The ML-estimated volume modulus shown by Li4Sn24 is 48.8 GPa.
Key facts about As2 Fe1 Se4
• ML-estimated bulk modulus: 33 GPa
The ML-estimated bulk modulus of Ag2 Cd2 O11 S2 Zn2, for what it's worth, is 72 GPa.
entry: Bi5 Na3 O33 S6 Si3 | ML-estimated bulk modulus | 52 GPa
ML-estimated bulk modulus B of Mg0.46Fe2.54O4 at 300 K: 195 GPa
Bear in mind that Ni1 O3 has an ML-estimated bulk modulus of 218 GPa.
Product: Ni0.4Pt0.6P2
ML-estimated bulk modulus K: 199 GPa
The ML-estimated volume modulus of B0.92C0.08I3 is usually quoted as 8.1 gigapascals.
The ML-estimated bulk modulus B of Nb0.75S0.25PdSi is close to 197 GPa.